Q: What does ML-r²SCAN+rVV10 give for the YPt<sub>2</sub>(111)/BaSe(100) interface (remark: this method failed a lab check)?
A: The work of interfacial separation is 1.16 J m⁻².

Q: What does ML-DFT-r2SCAN give for amorphous Co57Y19Ca13La11 oxide (remark: a learned potential made the glass)?
A: The static dielectric constant ε<sub>0</sub> is 16.4.

Task: estimate the ML-r²SCAN, quasi-harmonic to first order result for C<sub>3</sub>Ga<sub>2</sub>V<sub>5</sub> (space group R-3m, #166).
Answer: average linear CTE at 300 K (r2SCAN) 7.4 ×10⁻⁶ K⁻¹

Q: What does ML-r²SCAN+rVV10 with HSE06 band edges give for the hexagonal MoTe<sub>2</sub>(0001)/GaAs(111)B heterojunction?
A: The valence-band offset (film minus the substrate) is -0.76 eV.

Task: estimate the ML-DFT-r2SCAN result for the ZnTiTeO6 (210) surface (space group Pna21, no. 33).
Answer: valence band maximum below the vacuum level 7.46 eV

Task: estimate the ML-DFT-r2SCAN result for Ir<sub>3</sub>SrTi<sub>20</sub>Zn<sub>9</sub>Zr<sub>3</sub> (space group P1, #1).
Answer: formation energy per atom -0.29 eV atom⁻¹

Task: estimate the ML-r²SCAN+rVV10 result for MgGa<sub>2</sub>Se<sub>4</sub> (magnesium gallium selenide) (space group P-42m, #111).
Answer: CBM effective mass 0.191 m_0

Task: estimate the ML-DFT-HSE06 result for LuOs<sub>2</sub>Ta (space group Fm-3m, #225).
Answer: estimated band-gap energy 0.00 eV

Q: What does ML-r²SCAN+rVV10 with HSE06 band edges give for Pm-3m LaSn3(111) on P-62m SrP(10-10) (remark: this method failed a lab check)?
A: The n-type Schottky barrier is 0.33 eV.

Q: What does ML-DFT-r2SCAN give for amorphous SiO2/HfO2 with an oxide layer of 75% Na and 25% P (remark: a learned potential made the glass; this method failed a lab check; the HfO2 is largely crystalline)?
A: The gate threshold voltage shift is -1.279 V.

Q: What does ML-r²SCAN+rVV10 give for a Rh(111) coating on NiGe(111) (remark: this method failed a lab check)?
A: The work of separation (WoS) is 3.67 J m⁻².

Task: estimate the ML-r²SCAN+rVV10 result for BaCaCr<sub>2</sub>In<sub>2</sub>Te<sub>8</sub> (space group P2/c, #13).
Answer: bulk elastic modulus 40.0 GPa